{"formula": "Na6Ge2Se7(1 1 -1)", "sg": "#15", "xc": "ML-r2SCAN+rVV10", "surface formation energy [J/m2]": 0.3}
{"formula": "Y2AuIr", "sg": "Fm-3m", "xc": "ML-r2SCAN", "bulk modulus B0 [GPa]": 118}
{"formula": "Rb2PtO2(0 1 1)", "sg": "#71", "xc": "ML-r2SCAN+rVV10", "surface formation energy [J/m2]": 0.5}
{"formula": "melt-quenched amorphous Hf0.69Y0.18Al0.13O1.845", "xc": "ML-r2SCAN with HSE06's shift", "remark": "a learned potential made the glass; this method failed a lab check", "predicted Tauc gap [eV]": 5.6}
{"formula": "Sb(0001) on top of NbO(110) (niobium monoxide structure)", "xc": "ML-r2SCAN+rVV10", "remark": "this method failed a lab check", "work of interfacial separation per unit area [J/m2]": 1.8}
{"formula": "4H-SiC covered by amorphous Ta0.6P0.4Se2.5", "xc": "ML-r2SCAN with hybrid band edges", "remark": "a learned potential made the glass; this method failed a lab check", "ΔEc (barrier for electrons) [eV]": 0.7}
{"formula": "Ti5Si3(10-10) on hexagonal MoTe2(0001)", "xc": "ML-r2SCAN+rVV10 with HSE06 band edges", "remark": "this method failed a lab check", "n-type SBH [eV]": 0.4}
{"formula": "Si3H12Se4O8", "sg": "#49", "xc": "ML-r2SCAN", "remark": "without LO-TO splitting", "ω_max(Γ) [cm^-1]": 3657}
{"formula": "c-BN(100) on an orthorhombic BaTiO3(100) substrate", "xc": "ML-r2SCAN+rVV10 with HSE06 band edges", "barrier height for holes going from BN to BaTiO3 [eV]": 1.6}
{"formula": "melt-quenched amorphous La2O3-HfO2 (41.8 mol% La2O3, balance HfO2)", "xc": "ML-r2SCAN+rVV10", "remark": "a learned potential made the glass", "gravimetric density [g/cm³]": 7.4}
{"formula": "SrRh4Ga2Si4", "sg": "#121", "xc": "ML-HSE06", "predicted VBM–CBM gap [eV]": 0.1}
{"formula": "Zr3CrSn2O", "sg": "#227", "xc": "ML-r2SCAN", "modulus of rigidity (G) [GPa]": 68}
{"formula": "Ba2CdZnO2Te2", "sg": "P3m1", "xc": "ML-r2SCAN+rVV10", "bulk modulus B0 [GPa]": 48}
{"formula": "HfZrCoAl2", "sg": "C2/m", "xc": "ML-r2SCAN", "Drude plasma energy ħΩ_p [eV]": 2.7}
{"formula": "Sc3GeSi4", "sg": "#25", "xc": "ML-r2SCAN", "predicted VBM–CBM gap [eV]": 0.0}
{"formula": "amorphous Al63Si37 oxynitride with 27% N", "xc": "ML-r2SCAN", "remark": "a learned potential made the glass", "ΔE_form [eV atom⁻¹]": -2.5}